Machine-learning estimates, not calculations

When a Lu substitutional on Hf complexed with the K interstitial (Lu_Hf–K_i) in ferroelectric orthorhombic hafnium dioxide is calculated with surrogate HSE06, the E_bind for Lu_Hf⁻ + K_i⁻ -> (Lu_Hf–K_i)²⁻ (positive if bound) is 0.15 eV.